Estimated by a model fitted to DFT

ML-estimated HSE06 run on α-Ge, S on Ge's site next to interstitial Mn finished: binding energy for S_Ge(0) + Mn_i(+1) → S_Ge–Mn_i(+1) = 1.44 eV
ML-estimated HSE06 run on wurtzite BeO in P63mc, Ga on Be's site next to a vacancy of Be (remark: shallow levels aren't counted) finished: +1/0 thermodynamic level (from VBM) = 1.24 eV
surrogate HSE06 run on β-Ga2O3, complex of a S atom occupying an O site and a Ta_Ga substitution finished: complex binding energy for total charge +4 = -1.27 eV
surrogate HSE06 run on theta-Al2O3, Y_Al-V_O pair finished: defect-pair binding energy for Y_Al(0) + v_O(+2) → Y_Al–v_O(+2) = 0.77 eV
surrogate HSE06 run on cubic In2O3, Na_In-W_In pair finished: binding energy of the pair in charge state +1 = 2.49 eV
ML-predicted HSE06 run on ferroelectric orthorhombic HfO2, Al on the Hf site next to substitutional As on the O sublattice finished: binding energy for Al_Hf(-1) + As_O(+1) → Al_Hf–As_O(0) = 1.46 eV
ML-estimated HSE06 run on rutile SnO2, interstitial Na next to interstitial Ni finished: binding energy with pair and constituents neutral = 0.2 eV
surrogate HSE06 run on monoclinic ZrO2, substitutional Fe on the Zr site as a nearest neighbour of substitutional Sc on the Zr site (remark: shallow levels aren't counted) finished: transition level above valence band (+2/+1) = 0.22 eV